According to ML-r²SCAN, a-Y$_{0.79}$Si$_{0.21}$O$_{1.6}$ (remark: a learned potential made the glass) has a static dielectric constant of 16. At the ML-r²SCAN+rVV10 level, GaSn2Sb (space group I-42m) shows an estimated band gap of 0.0 eV. At the ML model of the study of adsorption in HSE06 (starting from r²SCAN's structures) level, the (011) face of MnRe$_{7}$B$_{16}$ (space group #51) shows an adsorption energy of O by HSE06 of -0.8 eV. At the ML-r²SCAN level, the Ta$_{3}$Si–a-ZrO$_{2}$ interface (remark: a learned potential made the glass; this method failed a lab check) shows an effective work function of 4.0 eV. According to ML-HSE, a lanthanum substitutional on calcium (La$_\text{Ca}$) in calcium oxide (CaO) (space group #225) (remark: further charges may be stable) has a transition level above valence band (+1/0) of 5.4 eV. At the ML-r²SCAN+rVV10 level, amorphous Si38La35B15Al12 oxide (remark: a learned potential made the glass) shows a formation energy of -3.3 eV/atom. At the ML-r²SCAN level, SnTi$_{3}$Pb$_{2}$SrBa$_{5}$O$_{18}$ (space group #1) shows a static dielectric constant of 52. At the ML-r²SCAN+U and HSE06 level, Sn$_{3}$Li$_{4}$K$_{2}$F$_{18}$ (space group #1) shows an electronic permittivity of 2.0. At the ML-r²SCAN with HSE06 band edges level, a zirconium substitutional on yttrium (Zr$_\text{Y}$) in Sc$_{3}$YO$_{6}$ (space group #206) (remark: further charges may be stable) shows a transition level above valence band (0/-1) of 5.1 eV. According to ML-r²SCAN+rVV10, the (20-23) face of HfCaN$_{2}$ (space group #194) has an ionization energy of 3.5 eV. At the ML-r²SCAN level, ScS2 (space group R3m) shows an electronic permittivity of 7.2. At the ML-HSE level, a-Ge$_{0.52}$Sr$_{0.45}$Ti$_{0.03}$O$_{1.55}$ (remark: a learned potential made the glass) shows an estimated gap with tail states of 4.7 eV.